Machine-learning estimates for real and hypothetical materials (not first-principles results)

We ran ML-r²SCAN on monoclinic lanthanum cobalt germanide La11CoGe2 (C2/m, No. 12) and found that its plasma frequency is 1.91 eV.
We ran ML-r²SCAN on diamond (111) with a Zr5Ge3 overlayer and found that its interface energy is 3.18 J/m².